Q: What does ML-r²SCAN+rVV10 with HSE06 band edges give for P6/mmm TaB2(0001) on P-3m1 SrZn2P2(0001) (remark: this method failed a lab check)?
A: The n-type Schottky barrier is 0.44 eV.

Task: estimate the ML-r²SCAN+rVV10 with HSE06 band edges result for P-62m Pd2Si(11-21) on Cc Cu2SnS3(010) (remark: this method failed a lab check).
Answer: n-type Schottky barrier -0.02 eV

Q: What does ML-r²SCAN+rVV10 with HSE06 band edges give for I4/mmm NbGa3(001) on Fm-3m PrN(100) (remark: this method failed a lab check; 4f levels left out)?
A: The n-type Schottky barrier is -0.50 eV.

Task: estimate the ML-r²SCAN+rVV10 with HSE06 band edges result for rhombohedral HoOF (0001) covered by hexagonal AuSn (10-10) (remark: this method failed a lab check; 4f levels left out).
Answer: n-type Schottky barrier 3.19 eV

Task: estimate the ML-r²SCAN+rVV10 with HSE06 band edges result for Cmcm ZrSi(001) on I-42d CdSiAs2(110) (remark: this method failed a lab check).
Answer: n-type Schottky barrier 0.68 eV

Task: estimate the ML-r²SCAN+rVV10 with HSE06 band edges result for Pmmn TaNi3(010) on R-3c Al2O3(01-12), fit 2 (remark: this method failed a lab check).
Answer: n-type Schottky barrier 3.77 eV

Q: What does ML-r²SCAN+rVV10 with HSE06 band edges give for monazite-type LaVO4 (011) covered by fcc Au (100) (remark: this method failed a lab check)?
A: The n-type Schottky barrier is 1.46 eV.

Task: estimate the ML-r²SCAN+rVV10 with HSE06 band edges result for cubic SrTiO3 (100) covered by cubic Co2MnSi (110) (remark: this method failed a lab check).
Answer: n-type Schottky barrier 0.45 eV

Q: What does ML-r²SCAN+rVV10 with HSE06 band edges give for Fm-3m DyH2(111) on I-42d MgGeAs2(100) (remark: this method failed a lab check; 4f levels left out)?
A: The n-type Schottky barrier is 0.69 eV.

Q: What does ML-r²SCAN+rVV10 with HSE06 band edges give for Pm-3m TbHg(111) on Pnnm OsAs2(010) (remark: this method failed a lab check; 4f levels left out)?
A: The n-type Schottky barrier is 0.26 eV.

Q: What does ML-r²SCAN+rVV10 with HSE06 band edges give for tetragonal Dy2O2Te (103) covered by cubic TaC (100) (remark: this method failed a lab check; 4f levels left out)?
A: The n-type Schottky barrier is 0.52 eV.

Task: estimate the ML-r²SCAN+rVV10 with HSE06 band edges result for rhombohedral NaYS2 (0001) covered by orthorhombic CoGe2 (110) (remark: this method failed a lab check).
Answer: n-type Schottky barrier 1.65 eV

Q: What does ML-r²SCAN+rVV10 with HSE06 band edges give for P63/mmc La(0001) on Pm-3m BaSnO3(110), fit 3 (remark: this method failed a lab check)?
A: The n-type Schottky barrier is -0.86 eV.

Task: estimate the ML-r²SCAN+rVV10 with HSE06 band edges result for Pnma Fe3C(010) on Pnma Rb2ZnCl4(010) (remark: this method failed a lab check).
Answer: n-type Schottky barrier 1.66 eV

Q: What does ML-r²SCAN+rVV10 with HSE06 band edges give for tetragonal Ga2AsP (112) [zincblende (110)] covered by L12 ScRh3 (110) (remark: this method failed a lab check)?
A: The n-type Schottky barrier is 1.08 eV.

Q: What does ML-r²SCAN+rVV10 with HSE06 band edges give for monoclinic ZnSiO3 (010) covered by orthorhombic Ag3Sn (021) (remark: this method failed a lab check)?
A: The n-type Schottky barrier is 1.89 eV.

Task: estimate the ML-r²SCAN+rVV10 with HSE06 band edges result for hexagonal ZnO (10-10) covered by cubic ZrRu (110) (remark: this method failed a lab check).
Answer: n-type Schottky barrier -0.15 eV

Task: estimate the ML-r²SCAN+rVV10 with HSE06 band edges result for cubic Li3Sb (110) covered by body-centered tetragonal In (110), lattice match 3 (remark: this method failed a lab check).
Answer: n-type Schottky barrier 0.63 eV

Task: estimate the ML-r²SCAN+rVV10 with HSE06 band edges result for tetragonal AgGaSe2 (110) covered by cubic Fe (110) (remark: this method failed a lab check).
Answer: n-type Schottky barrier -0.07 eV

Q: What does ML-r²SCAN+rVV10 with HSE06 band edges give for orthorhombic CaB2O4 (001) covered by CsCl-type NdHg (110) (remark: this method failed a lab check; 4f levels left out)?
A: The n-type Schottky barrier is 1.85 eV.

Q: What does ML-r²SCAN+rVV10 with HSE06 band edges give for tetragonal LaOF (101) covered by fcc Au (100) (remark: this method failed a lab check)?
A: The n-type Schottky barrier is 3.90 eV.

Q: What does ML-r²SCAN+rVV10 with HSE06 band edges give for monoclinic Bi2O3 (10-1) covered by orthorhombic IrGe (001) (remark: this method failed a lab check)?
A: The n-type Schottky barrier is 1.11 eV.

Task: estimate the ML-r²SCAN+rVV10 with HSE06 band edges result for trigonal Sm2O2S (0001) covered by fcc Pd (111) (remark: this method failed a lab check; 4f levels left out).
Answer: n-type Schottky barrier 2.13 eV

Q: What does ML-r²SCAN+rVV10 with HSE06 band edges give for rhombohedral Sr3P2O8 (0001) covered by trigonal ZrTe2 (0001) (remark: this method failed a lab check)?
A: The n-type Schottky barrier is 5.58 eV.